Machine-learning estimates, not calculations

4H-carborundum, Te(Si)-Be(Si) complex | estimated HSE06 (remark: shallow levels aren't counted) | transition level above valence band (+1/0) 0.3 eV